None of the values below was calculated or measured; each is a machine-learned estimate of what the named method would yield. Some random noise has been added.

In this work, the complex binding energy for neutral pair from neutral constituents (positive = bound) for a complex of a substitutional N impurity at the Si site and a substitutional Sc impurity at the Si site in zinc-blende SiGe (ordered alloy phase) at the ML-HSE06 level is about 1.1 eV.
The ML-HSE06 complex binding energy (> 0 is attractive) for neutral defects for a Zn_i-Ga_Si pair in 4H-carborundum is 2.9 eV.
The relaxed separation energy per unit area that ML-r2SCAN assigns to the Pb(001)/NiSi(011) (MnP structure) junction incorporating hydrogen at a coverage of 1/2 ML (remark: not checked against measurements) is 0.77 J m-2.
The ML-HSE06 functional places the pairing energy (isolated defects minus complex) for neutral defects for P on Si's site next to interstitial Nb in beta-Si3N4 (P63/m) at about 1.7 eV.
Entry for La(Sn)–Coᵢ in rutile SnO₂: ML-HSE06 binding energy (positive if they attract) (between neutral defects) = 3.3 eV.
If ML-HSE06 is used for a tantalum–palladium defect pair (Ta_{Zr}–Pd_{i}) in monoclinic zirconium dioxide, the resulting binding energy Eb (neutral defects, energy released on pairing) is 0.45 eV.
Question: For a monovacancy with one N substituted in its first shell in diamond-cubic Ge (Fd-3m) after capturing interstitial molybdenum, what is the sequential binding energy (energy with which the preformed neutral cluster holds one further neutral interstitial) in ML-HSE06? Answer: 4.6 eV.
Note on the Ni(Si)-Ni(Ge) complex in zinc-blende SiGe (F4̄3m, #216, an ordered alloy): binding energy of the complex (energy released on pairing) for neutral pair from neutral constituents with ML-HSE06 is about 0.30 eV.
With ML-HSE06, the E_bind (neutral defects, positive = bound) for the (Mn(Ge) + Ag(i)) complex in zinc-blende SiGe (long-range-ordered alloy) is 2.2 eV.
[ML-HSE06] The binding energy of the added interstitial for an extra zirconium atom between lattice sites trapped by a vacancy whose nearest neighbours include four Ge in diamond cubic Si (Fd-3m) (remark: all defects neutral) is about 2.5 eV.
Result for substitutional boron complexed with substitutional calcium in germanium (Ge), ML-HSE06 level, E_bind (neutral pair from neutral constituents, positive if bound): 0.3 eV.
The relaxed work of separation (cost per unit area of detaching the film, with the impurity on the more favourable face) for KCl(001) (rock salt structure) covered first with fluorine at 5.1 atoms per nm² and then with Sn(100) (remark: not checked against measurements), according to ML-r2SCAN, is 0.2 J m-2.
We report the ML-r2SCAN energy of segregation (dopant at the optimal interface site minus dopant in the semiconductor) for zirconium at an interstitial site where ErSb meets Si(110) (remark: an idealized interface) as about -2.5 eV.
The value we adopt for the ML-HSE06 E_b for neutral pair from neutral constituents (isolated defects minus complex) of the Se–H complex (Se_Si–H_i) in diamond cubic Si is 1.3 eV.
Result for one platinum atom in an interstitial position at the interface that Si(100) forms with Cr3Ga (remark: an idealized interface), ML-r2SCAN level, best-site segregation energy: -3.16 eV.
For the binding energy Eb (energy released on pairing) for neutral defects of a substitutional Ag impurity paired with an interstitial Pt atom in diamond cubic Si (Fd-3m, no. 227), ML-HSE06 yields 1.50 eV.
If you need the impurity-modified work of separation for Pt(111) on TiSi-terminated Ti5Si3(0001) (Mn5Si3 structure) with 4.2 boron atoms per square nanometre between them (remark: not checked against measurements), ML-r2SCAN gives about 3.8 J m-2.
